Predictions of a model fitted to DFT for real and hypothetical materials (not first-principles results).

Crystal; Functional; Remark; Estimated Tauc gap [eV]
amorphous B60Hf25Ge15 oxide; ML-r2SCAN with HSE06's shift; "a learned potential made the glass; this method failed a lab check"; 6.03
amorphous Sb6S57In37; ML-r2SCAN with HSE06's shift; "a learned potential made the glass; this method failed a lab check"; 1.51
amorphous Sr15Sb34Ga9S42; ML-r2SCAN with HSE06's shift; "a learned potential made the glass; this method failed a lab check"; 1.14
amorphous HfAlOxNy (Hf:Al = 57:43, O:N = 90:10); ML-r2SCAN with HSE06's shift; "a learned potential made the glass; this method failed a lab check"; 4.65
amorphous La36Hf31Zr24Si9 oxide; ML-r2SCAN with HSE06's shift; "a learned potential made the glass; this method failed a lab check"; 5.41
amorphous Al57Co28Hf15 oxide; ML-r2SCAN with HSE06's shift; "a learned potential made the glass; this method failed a lab check"; 4.39
amorphous Al90P10 oxynitride with 37% N; ML-r2SCAN with HSE06's shift; "a learned potential made the glass; this method failed a lab check"; 4.70
amorphous Mg0.73Si0.27O1.27; ML-r2SCAN with HSE06's shift; "a learned potential made the glass; this method failed a lab check"; 5.13
amorphous La0.5Al0.49Zr0.01O1.505; ML-r2SCAN with HSE06's shift; "a learned potential made the glass; this method failed a lab check"; 5.62
amorphous Hf0.38Lu0.33Ti0.29O1.835; ML-r2SCAN with HSE06's shift; "a learned potential made the glass; this method failed a lab check"; 4.38
amorphous In40S60; ML-r2SCAN with HSE06's shift; "a learned potential made the glass; this method failed a lab check"; 1.66
amorphous Ag28As13Se59; ML-r2SCAN with HSE06's shift; "a learned potential made the glass; this method failed a lab check"; 0.86